Rough figures, taken from calculations and perturbed at random

{"compound": "monoclinic HfO2", "system": "point defect Vac_O", "method": "approximate HSE06", "transition level above valence band (+2/+1) [eV]": 3.9}